According to ML-r2SCAN+rVV10 and HSE06, triclinic rubidium iron selenide Rb4Fe2Se5 (P-1, no. 2) has a static k value of 7.8.

According to ML-r²SCAN, tetragonal hafnium palladium telluride Hf7Pd35Te12 (I4/mmm, no. 139) has an unscreened plasma frequency of 2.33 eV.

According to ML-r²SCAN, a neutral vacancy on the O sublattice (v_{O}) in orthorhombic tantalum vanadium oxide TaVO5 (Pnma, no. 62) (O-rich) has a formation energy E_f of 4.53 eV.

At the ML-r2SCAN+rVV10 level, monolayer InSe on Ir(110) shows a rigid work of separation of 2.06 J m-2.